Estimated by a model fitted to DFT

Compound & Theory & Remark & Work per unit area to separate the interface into two free surfaces [J/m^2] \\
\hline
simple cubic Po(100) on cubic ZrIr$_{3}$(110) & surrogate r2SCAN+rVV10 & - & 2.9 \\
P-Ti$_{3}$AlC(100) on orthorhombic Ag$_{3}$PS$_{4}$(100) & surrogate r2SCAN+rVV10 & this method failed a lab check: work of separation & 2.3 \\